Estimates, from a fitted model

For each compound: ML-estimated band gap [eV]; ML-estimated highest Γ-point phonon frequency [wavenumbers]; ML-estimated bulk modulus [GPa]; ML-estimated volume per atom [Å³]
Ge0.969Ga0.026Mo0.0037Ti0.0013O2, 4.7 938 90 12.21
Sb0.08Lu1.92S3, 2.8 338 75 23.6
Sn0.9Ge0.1Se, 0.8 192 34 26.7
Cu2.94Sr0.06GeFeO6.76, 1.9 763 120 11.21
Ca2Co2O7, 0.79 720 120 11.41
Ge2As2Te2S3 (space group R-3m, #166), 1.2 308 40 23.7
ZnMo0.03W0.97O4, 3.6 909 160 11.20
Zn1.1Ga1.8Ge0.095Si0.005O4 (space group Fd-3m), 4.5 732 190 10.34
SrIn2(As2O7)2, 3.6 951 72 13.63
ZnInAlTe4 (space group I-4, #82), 1.8 310 33 31.5
BiOBr0.37I0.63 (space group P4/nmm, #129), 1.8 473 41 23.0
Cs2WO3.9Cl2.1, 4.1 1040 15 24.4
Na2Zn5P4O16, 5.3 1160 55 12.64
Gd0.75La0.25AsZnO, 1.6 451 90 18.03
BaLi2TiTe4, 1.1 356 24 30.7
MgZrS1.11Se1.89, 2.0 343 52 22.8